A fitted model's guesses (not first-principles results):

ML-r²SCAN+rVV10 run on SiAlCaOxNy glass (Si:Al:Ca = 89:5:6, O:N = 41:59) (remark: a learned potential made the glass) finished: E_form = -1.80 eV atom⁻¹